## Ru3O(1 1 0) surface in I-4
ML-RPBE results
adsorption energy of S by RPBE: -1.42 eV

## glassy SiO2-SrO-TiO2 (molar ratio 51:28:21)
ML-r2SCAN+rVV10 results
remark: a learned potential made the glass
density: 3.31 g/cm³

## amorphous In31Te69
ML-r2SCAN+rVV10 results
remark: a learned potential made the glass
formation energy: -0.22 eV/atom

## TiTaVB6 in P-6m2
ML-r2SCAN results
plasma frequency: 5.38 eV

## glassy La2O3-SiO2-Al2O3 (molar ratio 32.4:52.9:14.7)
ML-r2SCAN results
remark: a learned potential made the glass
formation energy: -3.36 eV/atom

## Sc2PtGe2(01-15) surface in R-3m
ML-r2SCAN results
surface energy: 1.06 J/m2

## Sb in Ag at 450 K
ML-r2SCAN results
free energy of segregation to grain boundaries: -0.19 eV

## glassy Se55As36Te5S4
ML-r2SCAN+rVV10 results
remark: a learned potential made the glass
formation energy: -0.01 eV/atom